Machine-learning estimates for possibly hypothetical materials (not first-principles results).

Calculations on ZrTi₁₆Nb₇ (P3) with ML-DFT-r2SCAN yield an interband imaginary permittivity ε″ at 1.5 eV of 31.
With ML-DFT-r2SCAN, we obtain for La₆Fe₂Pd (C2/m) an interband imaginary permittivity ε″ at 1.5 eV of 29.
With ML-DFT-r2SCAN, we obtain for YMnPd₆ (P4/mmm) an interband imaginary permittivity ε″ at 1.5 eV of 18.
Calculations on Te₂AgZn₂ (C2/m) with ML-DFT-r2SCAN yield an interband imaginary permittivity ε″ at 1.5 eV of 3.4.
Calculations on Cu₃Ga (Imm2) with ML-DFT-r2SCAN yield an interband imaginary permittivity ε″ at 1.5 eV of 12.
Calculations on Ti₆PtPb (Pm-3) with ML-DFT-r2SCAN yield an interband imaginary permittivity ε″ at 1.5 eV of 41.
Calculations on Ba₃Si₂Al₄ (C2/m) with ML-DFT-r2SCAN yield an interband imaginary permittivity ε″ at 1.5 eV of 12.
With ML-DFT-r2SCAN, we obtain for VFe7 (I4/mmm) an interband imaginary permittivity ε″ at 1.5 eV of 28.
Calculations on Mg₁₇Zn₁₄Ni₅Au (P3) with ML-DFT-r2SCAN yield an interband imaginary permittivity ε″ at 1.5 eV of 37.
With ML-DFT-r2SCAN, we obtain for HfIrPdAl (F-43m) an interband imaginary permittivity ε″ at 1.5 eV of 13.
Calculations on Zn₃Ag (P6₃cm) with ML-DFT-r2SCAN yield an interband imaginary permittivity ε″ at 1.5 eV of 19.
With ML-DFT-r2SCAN, we obtain for Pr₂Rh₃Si₅ (Ibam) an interband imaginary permittivity ε″ at 1.5 eV of 18.
Calculations on HfWFe2 (Fm-3m) with ML-DFT-r2SCAN yield an interband imaginary permittivity ε″ at 1.5 eV of 29.
Calculations on Rh₃PdGe₂ (Pmc2₁) with ML-DFT-r2SCAN yield an interband imaginary permittivity ε″ at 1.5 eV of 29.
Calculations on YAu2Al4Si (P4/nmm) with ML-DFT-r2SCAN yield an interband imaginary permittivity ε″ at 1.5 eV of 19.
With ML-DFT-r2SCAN, we obtain for CaZnAu₄Sn₂ (R-3m) an interband imaginary permittivity ε″ at 1.5 eV of 33.
With ML-r²SCAN+rVV10, we obtain for La₈HfY₄Te₃ (R-3m) an interband imaginary permittivity ε″ at 1.5 eV of 25.
With ML-DFT-r2SCAN, we obtain for La₂CoSn₄ (Amm2) an interband imaginary permittivity ε″ at 1.5 eV of 22.
Calculations on BiMg₉Zn₂ (I4₁/amd) with ML-DFT-r2SCAN yield an interband imaginary permittivity ε″ at 1.5 eV of 42.
With ML-DFT-r2SCAN, we obtain for Sr₂Au₃InSb₄ (P-4m2) an interband imaginary permittivity ε″ at 1.5 eV of 15.
With ML-DFT-r2SCAN, we obtain for Sr2Pd3Al (Cmcm) an interband imaginary permittivity ε″ at 1.5 eV of 16.
Calculations on Ta₃₃Nb₁₁Si₃₂ (P-1) with ML-DFT-r2SCAN yield an interband imaginary permittivity ε″ at 1.5 eV of 28.
With ML-DFT-r2SCAN, we obtain for NiPd3Cu2 (P-3m1) an interband imaginary permittivity ε″ at 1.5 eV of 28.
Calculations on WAuTc₂ (Pmmm) with ML-DFT-r2SCAN yield an interband imaginary permittivity ε″ at 1.5 eV of 39.
With ML-DFT-r2SCAN, we obtain for WNi12Cu3 (P-6m2) an interband imaginary permittivity ε″ at 1.5 eV of 39.
Calculations on MgAg₉C₂ (P4/mmm) with ML-DFT-r2SCAN yield an interband imaginary permittivity ε″ at 1.5 eV of 15.
Calculations on NbNiPd₄ (Cmmm) with ML-DFT-r2SCAN yield an interband imaginary permittivity ε″ at 1.5 eV of 44.
With ML-DFT-r2SCAN, we obtain for F2Pd6InAs (Pmma) an interband imaginary permittivity ε″ at 1.5 eV of 25.
With ML-DFT-r2SCAN, we obtain for SrCu₈Si₂MoRu₆ (P-3m1) an interband imaginary permittivity ε″ at 1.5 eV of 31.
Calculations on Ca₅Ag₄ (I4/mmm) with ML-DFT-r2SCAN yield an interband imaginary permittivity ε″ at 1.5 eV of 13.
Calculations on Ni3Se (P4/mmm) with ML-DFT-r2SCAN yield an interband imaginary permittivity ε″ at 1.5 eV of 27.
With ML-DFT-r2SCAN, we obtain for Na₂HgPb (Cmcm) an interband imaginary permittivity ε″ at 1.5 eV of 29.